| Formula | Method | Remark | Electron barrier [eV] |
|---|---|---|---|
| Pt₃Te₄–6H-SiC(0001) interface | ML-r²SCAN with HSE06 band edges | this method failed a lab check | 0.90 |
| Fe₃Pt–InGaAs₂(110) interface | ML-r²SCAN with HSE06 band edges | this method failed a lab check | -0.09 |
| dicopper antimonide–zinc oxide (101̄0) interface | ML-r²SCAN with HSE06 band edges | this method failed a lab check | 0.08 |
| lutetium monosilicide–gallium nitride (0001̄) interface | ML-r²SCAN with HSE06 band edges | this method failed a lab check | 0.65 |